These calculated values have been blurred a little, so none is exact

Q: What does approximate HSE06 give for the Mg-on-In substitution paired with the Zn-on-In substitution at nearest-neighbour distance in cubic In2O3?
A: The binding energy of the 0 complex is 1.45 eV.

Task: estimate the approximate HSE06 result for Al on Zn's site next to a vacancy of Zn in ZnTe [F-43m].
Answer: binding energy, neutral complex from neutral partners 2.5 eV

Q: What does approximate HSE06 give for Al on Mg's site next to Sc on Mg's site in rock-salt MgO?
A: The binding energy (positive if they attract) (Fermi level at mid-gap) is -0.49 eV.

Q: What does approximate HSE06 give for a complex of hafnium replacing a lanthanum atom and a silicon atom occupying a lanthanum site in hexagonal La2O3 (remark: the host may rearrange around Hf_La–Si_La(0))?
A: The binding energy of the pair in charge state 0 is 1.1 eV.

Q: What does approximate HSE06 give for the nearest-neighbour pair of F substituting for O and the V_Si defect in hafnon (HfSiO4) (remark: the host may rearrange around F_O–v_Si(+2); a lower state of F_O–v_Si(+2) may be missing; F_O–v_Si can rearrange into a lower defect; v_Si(+1) can rearrange into a lower defect; the host may rearrange around v_Si(+1); v_Si can rearrange into a lower defect)?
A: The binding energy (positive if they attract) (F_O(+1) + v_Si(+1) → F_O–v_Si(+2)) is 3.95 eV.

Q: What does approximate HSE06 give for a vacancy of C next to interstitial H in C [Fd-3m]?
A: The binding energy (positive if they attract) (between neutral defects) is 5.71 eV.

Q: What does approximate HSE06 give for Be at a site normally held by B and substitutional C on the B site on neighbouring sites in cubic BN?
A: The binding energy with the Fermi level at the valence band's top is 1.08 eV.

Q: What does approximate HSE06 give for calcium replacing a hafnium atom paired with a tungsten atom occupying a hafnium site in monoclinic HfO2?
A: The binding energy of the pair in charge state -1 is 0.79 eV.